Machine-learning estimates, not calculations

Crystal; Space group; Case; Method; Remark; Result
SiC; F-43m; S migration by the vacancy mechanism, 3C, on C's site, paired with a vacancy of C, charge -2; ML-estimated HSE06; -; migration barrier 4.41 eV
m-HfO2; -; first-neighbour pair formed by the Na_Hf substitutional defect and O at an interstitial site; ML-HSE06; shallow levels aren't counted; transition level above valence band (-1/-3) 2.03 eV
theta-Al2O3; C2/m; single Fe interstitial and one Se atom in place of a host O atom side by side; ML-predicted HSE06; shallow levels aren't counted; ε(+4/+3) − E_V 0.02 eV
GaN; -; Ta_Ga–V_Ga pair carrying total charge -1, wurtzite; surrogate r2SCAN; -; migration energy 2.59 eV